Surrogate-model predictions

ML-estimated DFT-HSE06 gives the Ga_Zn-Cr_i associate in monoclinic indium gallium zinc oxide (P2/m) (long-range-ordered alloy) (remark: shallow levels aren't counted) an E(+2/+1) - E_VBM of 2.2 eV. ML-predicted DFT-HSE06 predicts that the Cl_Si-Ni_i associate in 4H-carborundum has an Eb for neutral pair from neutral constituents (positive means attraction) of 1.34 eV. ML-estimated DFT-HSE06 predicts that the Li_Al-Y_Al associate in alpha-aluminium oxide (remark: shallow levels aren't counted) has an E_CBM - E(0/-1) of 6.71 eV. ML-DFT-HSE06 gives the B_Mo-O_i associate in 2H-molybdenum(IV) sulfide (P6_3/mmc) an Eb for Fermi level in the middle of the gap (positive means attraction) of 0.57 eV. surrogate DFT-HSE06 predicts that Zr_i migration in zinc telluride (doubly positive) has a migration barrier of 1.53 eV. ML-estimated DFT-HSE06 predicts that the Ga_Zn-Ga_Zn associate in zinc(II) selenide (remark: shallow levels aren't counted) has an E_CBM - E(+2/0) of 0.42 eV. ML-DFT-HSE06 predicts that Lu on W's site next to interstitial O in 2H-WSe2 (P63/mmc) has an Eb for neutral pair from neutral constituents (positive means attraction) of 0.76 eV. estimated DFT-HSE06 predicts that the Cu_Hf-Y_Hf associate in monoclinic hafnium dioxide (remark: shallow levels aren't counted) has an E(-2/-3) - E_VBM of 2.32 eV.